{"formula": "Ag2Zn9Zr", "sg": "R-3m", "xc": "ML-r2SCAN meta-GGA", "abs. cross section per particle volume (small sphere in water, 400–700 nm) [μm²/μm³]": 9.8}
{"formula": "In3RhSb2", "sg": "Cmc21", "xc": "ML-r2SCAN meta-GGA", "abs. cross section per particle volume (small sphere in water, 400–700 nm) [μm²/μm³]": 11.0}
{"formula": "Au4BaGe2", "sg": "I4/mmm", "xc": "ML-r2SCAN meta-GGA", "abs. cross section per particle volume (small sphere in water, 400–700 nm) [μm²/μm³]": 17.0}
{"formula": "EuNi2As2", "sg": "I4/mmm", "xc": "ML-r2SCAN meta-GGA", "abs. cross section per particle volume (small sphere in water, 400–700 nm) [μm²/μm³]": 22.8}
{"formula": "AlCa2Pd4Sn3", "sg": "Imm2", "xc": "ML-r2SCAN meta-GGA", "abs. cross section per particle volume (small sphere in water, 400–700 nm) [μm²/μm³]": 32.0}
{"formula": "Cu3FeGa", "sg": "Cmcm", "xc": "ML-r2SCAN meta-GGA", "abs. cross section per particle volume (small sphere in water, 400–700 nm) [μm²/μm³]": 18.2}
{"formula": "AlCuGeOs", "sg": "P4/nmm", "xc": "ML-r2SCAN meta-GGA", "abs. cross section per particle volume (small sphere in water, 400–700 nm) [μm²/μm³]": 9.0}
{"formula": "RhRu6V5", "sg": "Immm", "xc": "ML-r2SCAN meta-GGA", "abs. cross section per particle volume (small sphere in water, 400–700 nm) [μm²/μm³]": 6.11}
{"formula": "Al2La5Pt", "sg": "Pbam", "xc": "ML-r²SCAN+rVV10", "abs. cross section per particle volume (small sphere in water, 400–700 nm) [μm²/μm³]": 21.2}
{"formula": "CaMg2Rh", "sg": "Cmcm", "xc": "ML-r2SCAN meta-GGA", "abs. cross section per particle volume (small sphere in water, 400–700 nm) [μm²/μm³]": 24.0}
{"formula": "Ag2Ca3Sb3", "sg": "P63/mmc", "xc": "ML-r²SCAN+rVV10", "abs. cross section per particle volume (small sphere in water, 400–700 nm) [μm²/μm³]": 8.55}
{"formula": "SrRhZn3", "sg": "I4mm", "xc": "ML-r2SCAN meta-GGA", "abs. cross section per particle volume (small sphere in water, 400–700 nm) [μm²/μm³]": 22.5}